| crystal | space group | method | result |
|---|---|---|---|
| SrBi2O4 | Pnma | ML-r2SCAN+U and HSE06 | total infrared intensity 5967 km/mol |
| DyMoO3 | Pnma | ML-r2SCAN+U | widest phonon gap 42 cm-1 |
| La$_{2}$ThScNi$_{4}$ | Pmm2 | ML-r²SCAN | lowest plasma frequency 2.74 eV |
| Na$_{2}$Se$_{3}$ | Cmc2$_{1}$ | ML-r2SCAN+rVV10 and r2SCAN | mean longitudinal polar phonon 20.3 meV |